Predictions of a model fitted to DFT for real and hypothetical materials

Formula & Space group & System & Method & Remark & Result \\
\hline
KIn$_{3}$Sb$_{2}$Te$_{2}$ & Cmm2, no. 35 & (111) surface plane & ML-r²SCAN+rVV10 & - & surface energy 0.45 J/m² \\
L21 Co$_{2}$CrAl & - & - & ML-r2SCAN meta-GGA & without LO-TO splitting & highest zone-center phonon frequency 356 cm⁻¹ \\
AgZn$_{3}$GaS$_{5}$ & P1, no. 1 & N-on-S substitution (NS) & an ML model of the study of a defect (r²SCAN, against HSE06's band edges) & further charges may be stable & defect's formation energy in mid-gap, under the growth that favours it 2.35 eV \\
phosphorus (P) & Cmce, no. 64 & isolated Al impurity & ML-r²SCAN+rVV10 & - & heat of solution from its element 0.40 eV \\
Ti$_{2}$Nb$_{4}$Ga$_{3}$C$_{3}$ & C2/c, no. 15 & - & ML-r2SCAN meta-GGA & - & predicted band gap 0.00 eV \\
La$_{10}$Ga$_{2}$CS$_{7}$ & Pm, no. 6 & - & ML-DFT (PBEsol) & - & formation energy -1.67 eV per atom \\
amorphous Zn41La28Sn17Si14 oxide & - & - & ML-r2SCAN meta-GGA & a learned potential made the glass & static dielectric constant 15.9 \\
Gd$_{4}$Po$_{4}$Te$_{7}$O$_{7}$ & P4/nmm, no. 129 & (001) surface plane & ML-r2SCAN meta-GGA & - & ionization potential 5.14 eV \\